1. amorphous Si₀.₆Te₀.₄Ox: ML-r²SCAN+rVV10 (remark: a learned potential made the glass) density 3.7 g/cm³
2. V₃B₂/zinc oxide (0001̄) metal-semiconductor junction: ML-DFT (r2SCAN) interface energy -0.5 J/m²
3. Sr₃GeO in Pm3̄m, No. 221: ML-r²SCAN+rVV10 predicted band gap 0.0 eV
4. V₃Ni₃SnO₁₁ in P1, No. 1: ML-DFT (r2SCAN) predicted band gap 0.4 eV
5. amorphous As86Sc14 oxide: ML-DFT (r2SCAN) (remark: a learned potential made the glass) formation energy -2.0 eV/atom
6. ruthenium (0001) bonded to zinc oxide (112̄0): ML-r²SCAN+rVV10 with HSE06 band edges electron barrier 0.2 eV
7. amorphous Hf₀.₅₂Al₀.₂₁Si₀.₁₄Zr₀.₁₃O₁.₉: ML-DFT (r2SCAN) (remark: a learned potential made the glass) static dielectric constant 15
8. Cu2CdGeTe2Se2 in C2, In on Cd's site: ML-hybrid DFT (HSE06) (remark: further charges may be stable) transition level above valence band (+1/0) 0.8 eV